Approximate values from a learned model for materials that may not exist (not simulated directly).

crystal, symmetry, functional, remark, result
Pd5SnO2(001) slab, "I4/mmm, tetragonal", ML-r2SCAN meta-GGA, -, surface energy 0.60 J/m²
Sr2LaTaO6, C2/m, ML-r2SCAN meta-GGA, -, shear modulus 51 GPa
"melt-quenched amorphous SiAlBOxNy (Si:Al:B = 66:25:9, O:N = 42:58)", -, ML-r2SCAN meta-GGA, a learned potential made the glass, static dielectric constant 7.39
NdZn3V4O12, Im-3, ML-r2SCAN meta-GGA, -, shear modulus 108 GPa